Approximate values from a learned model for materials that may not exist (not simulated directly).

(Nb2O5)0.223(ZrO2)0.432(Al2O3)0.128(GeO2)0.216 glass
functional: ML-r2SCAN
remark: a learned potential made the glass
static dielectric constant: 17

(Al2O3)0.417(SiO2)0.425(Ga2O3)0.157 glass
functional: ML-r2SCAN
remark: a learned potential made the glass
static dielectric constant: 8

Nb2O5–K2O glass (80 mol% Nb2O5, 20 mol% K2O)
functional: ML-r2SCAN
remark: a learned potential made the glass
static dielectric constant: 20

(Ta2O5)0.568(TiO2)0.4(P2O5)0.032 glass
functional: ML-r2SCAN
remark: a learned potential made the glass
static dielectric constant: 20

(TiO2)0.389(HfO2)0.3(Ta2O5)0.111(ZrO2)0.2 glass
functional: ML-r2SCAN
remark: a learned potential made the glass
static dielectric constant: 23

amorphous Na38Si31B31 oxide
functional: ML-r2SCAN
remark: a learned potential made the glass
static dielectric constant: 5.3

non-crystalline InSnTeOx (In:Sn:Te = 73:16:11)
functional: ML-r2SCAN
remark: a learned potential made the glass
static dielectric constant: 16

(Al2O3)0.587(TiO2)0.286(PbO)0.127 glass
functional: ML-r2SCAN
remark: a learned potential made the glass
static dielectric constant: 12